At the ML model of a learned potential level, amorphous As23Ga13S43Se21 shows a density ρ of 3.52 g cm⁻³.
According to an ML model of a learned potential, glassy Ge–O–N (34.3 at.% Ge, 59.8 at.% O and 5.9 at.% N) has a density ρ of 3.35 g cm⁻³.
According to an ML model of a learned potential, glassy La–Y–Ge–O (18.5 at.% La, 12.7 at.% Y, 7.3 at.% Ge and 61.5 at.% O) has a density ρ of 5.35 g cm⁻³.
According to an ML model of a learned potential, amorphous Si50Sc50 oxynitride with 9% N has a density ρ of 3.06 g cm⁻³.
At the ML model of a learned potential level, glassy Si–La–Sc–O–N (26.1 at.% Si, 8.2 at.% La, 3 at.% Sc, 50.2 at.% O and 12.5 at.% N) shows a density ρ of 3.57 g cm⁻³.
At the ML model of a learned potential level, glassy GeSbSe (atomic ratio Ge:Sb:Se = 23:13:64) shows a density ρ of 4.39 g cm⁻³.
At the ML model of a learned potential level, glassy Si–Y–La–Sc–O (27 at.% Si, 3.5 at.% Y, 2.1 at.% La, 2.1 at.% Sc and 65.4 at.% O) shows a density ρ of 2.79 g cm⁻³.
At the ML model of a learned potential level, glassy AsSe (atomic ratio As:Se = 36:64) shows a density ρ of 4.23 g cm⁻³.
At the ML model of a learned potential level, amorphous Si92Ta8 oxynitride with 26% N shows a density ρ of 2.97 g cm⁻³.
At the ML model of a learned potential level, amorphous As47Si14Se26S13 shows a density ρ of 3.57 g cm⁻³.
According to an ML model of a learned potential, glassy Si–Sc–Al–O–N (31.4 at.% Si, 1.7 at.% Sc, 1.4 at.% Al, 61.6 at.% O and 3.9 at.% N) has a density ρ of 2.32 g cm⁻³.
According to an ML model of a learned potential, glassy Si–Y–Ti–O–N (28.2 at.% Si, 5.8 at.% Y, 2.2 at.% Ti, 53 at.% O and 10.9 at.% N) has a density ρ of 2.90 g cm⁻³.
At the ML model of a learned potential level, amorphous Si80Al20 oxynitride with 18% N shows a density ρ of 2.48 g cm⁻³.
According to an ML model of a learned potential, glassy Si–Ta–Y–O–N (15.6 at.% Si, 10.9 at.% Ta, 9.8 at.% Y, 45.3 at.% O and 18.5 at.% N) has a density ρ of 5.24 g cm⁻³.
At the ML model of a learned potential level, glassy Ti–Si–La–O–N (24.3 at.% Ti, 9.2 at.% Si, 1.8 at.% La, 55 at.% O and 9.7 at.% N) shows a density ρ of 3.99 g cm⁻³.
According to an ML model of a learned potential, glassy Si–Sc–Mg–O (17 at.% Si, 11.2 at.% Sc, 10.4 at.% Mg and 61.3 at.% O) has a density ρ of 2.91 g cm⁻³.
At the ML model of a learned potential level, amorphous Si44Sc34Y16Al6 oxide shows a density ρ of 3.31 g cm⁻³.
At the ML model of a learned potential level, amorphous Ge25Te8Se67 shows a density ρ of 4.06 g cm⁻³.
At the ML model of a learned potential level, amorphous As25Ge16S44Se15 shows a density ρ of 3.18 g cm⁻³.
At the ML model of a learned potential level, amorphous Ti57Si43 oxide shows a density ρ of 3.12 g cm⁻³.
At the ML model of a learned potential level, glassy GeSiSeS (atomic ratio Ge:Si:Se:S = 42:14:3:41) shows a density ρ of 3.15 g cm⁻³.
At the ML model of a learned potential level, glassy SiSbSe (atomic ratio Si:Sb:Se = 35:9:56) shows a density ρ of 3.43 g cm⁻³.
At the ML model of a learned potential level, glassy GeSbSe (atomic ratio Ge:Sb:Se = 10:13:77) shows a density ρ of 4.47 g cm⁻³.
According to an ML model of a learned potential, amorphous Si59Ta22La19 oxide has a density ρ of 4.20 g cm⁻³.
At the ML model of a learned potential level, glassy Si–Sc–O–N (20 at.% Si, 18.5 at.% Sc, 49.2 at.% O and 12.3 at.% N) shows a density ρ of 3.13 g cm⁻³.
At the ML model of a learned potential level, amorphous La54Si46 oxynitride with 10% N shows a density ρ of 4.85 g cm⁻³.
At the ML model of a learned potential level, amorphous Si42Y31Sr27 oxide shows a density ρ of 3.93 g cm⁻³.
At the ML model of a learned potential level, amorphous Si82Sc13Ti5 oxynitride with 28% N shows a density ρ of 2.67 g cm⁻³.
According to an ML model of a learned potential, glassy SiSbTeSe (atomic ratio Si:Sb:Te:Se = 11:18:20:51) has a density ρ of 4.63 g cm⁻³.
According to an ML model of a learned potential, glassy GeTeSe (atomic ratio Ge:Te:Se = 37:38:25) has a density ρ of 4.90 g cm⁻³.
According to an ML model of a learned potential, amorphous As78Y22 oxynitride with 8% N has a density ρ of 4.11 g cm⁻³.
At the ML model of a learned potential level, glassy GeSiTe (atomic ratio Ge:Si:Te = 17:9:74) shows a density ρ of 5.06 g cm⁻³.